Q: What does ML-r²SCAN give for orthorhombic Ga9IrPr12Zn2 (Fmmm)?
A: The resistivity–mean free path product (ρλ) is 35 ×10⁻¹⁶ Ω m².